Compound	Symmetry	Theory	ω_p [eV]
Fe₂EuO₄	C2/m	ML-r2SCAN+U	1.02
In₆Pd₅	Immm	ML-DFT-r2SCAN	5.69
Ga₃Ni₄Mn	P4/mmm	ML-DFT-r2SCAN	5.50
SnNi₂Y₆	Pm	ML-DFT-r2SCAN	1.55
Ti12RhFe3	P4/mmm	ML-DFT-r2SCAN	2.89
Nb2W3Mn2	C2/m	ML-DFT-r2SCAN	3.48
IrFeIn₂Al₂Mg₈Ac₈	P3̄m1	ML-DFT-r2SCAN	2.15
RhFeScZn	F4̄3m	ML-DFT-r2SCAN	3.90
In₂BaGeSi	P3m1	ML-DFT-r2SCAN	1.37
Li6Hf6Mn2Al4Zn45	Cc	ML-DFT-r2SCAN	2.50
Y6Ag2C	P21/c	ML-DFT-r2SCAN	1.45
CuFe₉AlZr	R3̄	ML-DFT-r2SCAN	3.44
Sn₂HfMg	R3̄m	ML-DFT-r2SCAN	5.34
Sc4Ni2In5	Pbam	ML-DFT-r2SCAN	3.25
Cr₃Mo	Pmmm	ML-DFT-r2SCAN	3.72
Ti₂Si₅	Pnma	ML-DFT-r2SCAN	2.52